About these data: all values are estimated by a machine-learned model of the named method and are neither calculated nor measured. Some random noise has been added.

[ML-predicted HSE06] The binding energy for SiC (P63mc) with a vacancy on the Si sublattice sitting right next to Li occupying one Si site (remark: all defects neutral) is 2.6 eV.
Note that the ML-predicted HSE06 neutral-pair binding energy (positive when the pair is more stable than its separate neutral parts) for the Nb_i defect directly beside one Ti atom in an interstitial position in tetragonal SrTiO3 is about 1.56 eV.
With ML-predicted HSE06, the complex binding energy (sum of the two neutral formation energies minus that of the neutral pair) for F at a site normally held by C immediately neighbouring substitutional In on the Si site in SiC (F-43m) is about 3.3 eV.
In the case of Cu2O (Pn-3m) with Re occupying one Cu site sitting right next to H at a site normally held by O, the neutral-state binding energy from ML-predicted HSE06 is 1.3 eV.
Result for Se occupying one O site as a nearest neighbour of the vanadium interstitial in quartz-type GeO2 (remark: all defects neutral), ML-predicted HSE06 level, pair binding energy: about -0.1 eV.
For one Y atom in place of a host Ga atom as a nearest neighbour of Ta substituting for Ga in wurtzite GaN, the neutral-state binding energy expected from ML-predicted HSE06 is about 0.32 eV.
The neutral binding energy (referenced to the two isolated neutral defects, positive if pairing is favoured) obtained with ML-predicted HSE06 for an extra Cr atom between lattice sites next to substitutional H on the As site in GaAs (F-43m) is about 2.2 eV.
The ML-predicted HSE06 number for the complex binding energy (sum of the two neutral formation energies minus that of the neutral pair) of a single Al adatom in the first coordination shell of the P_Se substitutional defect in monolayer WSe2 is 2.4 eV.
System: Cl occupying one O site next to one Hf atom in an interstitial position in α-Al2O3 (remark: all defects neutral); functional: ML-predicted HSE06; binding energy: -1.06 eV.
